SrMg2As2 (P-3m1)
functional: ML-r²SCAN+rVV10 and r²SCAN
highest polar longitudinal frequency: 307 cm-1

AsBaGaS4 (Pnma, #62)
functional: ML-r²SCAN and r²SCAN+rVV10
highest polar longitudinal frequency: 423 cm-1

ScSrTe4Y (P2/m, #10)
functional: ML-r²SCAN+rVV10 and r²SCAN
highest polar longitudinal frequency: 240 cm-1

AgAlHfO4 (P-31m, #162)
functional: ML-r²SCAN and r²SCAN+rVV10
highest polar longitudinal frequency: 804 cm-1

Br9OSbW (P2_1/c, #14)
functional: ML-r²SCAN and r²SCAN+rVV10
highest polar longitudinal frequency: 756 cm-1

As4V2O11 (P-1)
functional: ML-r2SCAN
highest polar longitudinal frequency: 972 cm-1

ZnSnSbP (Cc)
functional: ML-r²SCAN+rVV10 and r²SCAN
highest polar longitudinal frequency: 345 cm-1

Cu2CdSiTe2O2 (C2)
functional: ML-r2SCAN
highest polar longitudinal frequency: 853 cm-1

Cu2O5Rb2 (P4_2/mmc, #131)
functional: ML-r²SCAN+U and HSE06
highest polar longitudinal frequency: 889 cm-1

Ba2SrIn2N4 (C2/m)
functional: ML-r²SCAN and r²SCAN+rVV10
highest polar longitudinal frequency: 602 cm-1

Ag2S4Sr3 (C2/m, #12)
functional: ML-r²SCAN and r²SCAN+rVV10
highest polar longitudinal frequency: 290 cm-1

Cd2MgSe3 (Imm2, #44)
functional: ML-r²SCAN and r²SCAN+rVV10
highest polar longitudinal frequency: 310 cm-1

Fr3CsOs2F12 (P1)
functional: ML-r²SCAN and HSE06
highest polar longitudinal frequency: 628 cm-1

AsIn2LiSe2 (I-4m2, #119)
functional: ML-r²SCAN and r²SCAN+rVV10
highest polar longitudinal frequency: 377 cm-1

AsCuF6Na (P2_1/c, #14)
functional: ML-r²SCAN+U and HSE06
highest polar longitudinal frequency: 627 cm-1

AsCo4O4P3S12 (I4_1md, #109)
functional: ML-r²SCAN+U and HSE06
highest polar longitudinal frequency: 998 cm-1